Machine-learning estimates, not calculations

rhombohedral AlLaO3 [R-3c], interstitial Br diffusion, 3+ charge state by ML-estimated DFT-HSE06 -> migration barrier 2.04 eV
HfZrO4 [Pc], Ca migration by the interstitial mechanism, ordered ferroelectric, charge +2 by ML-estimated DFT-r2SCAN -> migration barrier 2.17 eV
C [Fd-3m], Be migration by the interstitial mechanism, diamond-cubic, charge +2 by estimated DFT-r2SCAN -> migration barrier 1.12 eV
ZnTe [F-43m], Pd migration by the interstitial mechanism, zinc-blende, charge +1 by ML-DFT-r2SCAN -> migration barrier 0.28 eV
3C-CSi [F-43m], interstitial P diffusion, 1- charge state by estimated DFT-r2SCAN -> migration barrier 1.61 eV
tetragonal O2Zr [P42/nmc], interstitial Ag diffusion, 2+ charge state by surrogate DFT-r2SCAN -> migration barrier 1.91 eV
CdTe [F-43m], C migration by the interstitial mechanism, zinc-blende, charge -1 by estimated DFT-r2SCAN -> migration barrier 0.67 eV
θ-Al2O3 [C2/m], interstitial Sn diffusion, 2+ charge state by ML-DFT-HSE06 -> migration barrier 1.22 eV